the thallium gold sulfide TlAuS$_{2}$ in R-3m (for T = 300 K) was studied in ML-r²SCAN+rVV10, where its 50% quantile of the κ$_{L}$-weighted phonon frequency distribution equals 35 cm^-1.
the sodium lithium cerium selenide NaLiCeSe$_{3}$ in Cmcm (for T = 300 K) was studied in ML-r²SCAN+rVV10, where its 50% quantile of the κ$_{L}$-weighted phonon frequency distribution equals 41 cm^-1.
Within ML-DFT-r2SCAN, the cadmium phosphide CdP$_{3}$ in Pmmn (for T = 300 K) is found to have a 50% quantile of the κ$_{L}$-weighted phonon frequency distribution of 42 cm^-1.
Within ML-r²SCAN+rVV10, Ge$_{2}$TeSe in R3m (for T = 300 K) is found to have a 50% quantile of the κ$_{L}$-weighted phonon frequency distribution of 48 cm^-1.
Within ML-r²SCAN+U, Ca$_{2}$Te$_{3}$O$_{8}$ in Cm (for T = 300 K) is found to have a 50% quantile of the κ$_{L}$-weighted phonon frequency distribution of 37 cm^-1.
the lutetium titanium oxide Lu$_{2}$TiO$_{5}$ in C2/c (for T = 300 K) was studied in ML-DFT-r2SCAN, where its 50% quantile of the κ$_{L}$-weighted phonon frequency distribution equals 48 cm^-1.
the magnesium iron tantalum oxide MgFeTa$_{4}$O$_{12}$ in Cmmm (for T = 300 K) was studied in ML-r²SCAN+U, where its 50% quantile of the κ$_{L}$-weighted phonon frequency distribution equals 70 cm^-1.
Within ML-r²SCAN+rVV10, the calcium tin selenide Ca$_{2}$SnSe$_{4}$ in P2/m (for T = 300 K) is found to have a 50% quantile of the κ$_{L}$-weighted phonon frequency distribution of 51 cm^-1.